Estimates, from a fitted model

compound | ML-estimated photoelectric work function [eV]
Sr3TiO = 2.5
K0.1Rb0.9AgO = 3.5
Mo0.02W0.98C = 5.0
Hf2SnSe6 = 5.5
O2SiTe4 [P21/c, no. 14] = 4.9
MnZn7 = 4.3
Zr0.02Nb0.98C0.87 = 3.9
GeP2Se3S3 = 5.2
Sr0.27La0.73MnCl3 = 4.0
Ba5Si4 = 2.3
Co2O = 4.6